Surrogate-model predictions for materials that may not exist (not simulated directly):

The (1 0 0) facet of palladium silicide (PdSi3) (I-4m2, No. 119) was studied in ML-r²SCAN, where its work function equals 4.77 eV.
Within ML-r²SCAN+rVV10 with HSE06 band edges, rhombohedral Cs2O(0001) covered by tetragonal CdSiAs2(110), lattice match 2 is found to have a valence offset (film less substrate) of -0.49 eV.